Predictions of a model fitted to DFT (not first-principles results)

Br6MnNa2Pb [R3, no. 146] by ML-r2SCAN+U+rVV10 → ab-plane effective electron mass 2.07 m_0
GdKTe2 [R-3m, no. 166] by ML-r2SCAN+rVV10 → vibrational free energy F_vib at T = 600 K -234 meV atom⁻¹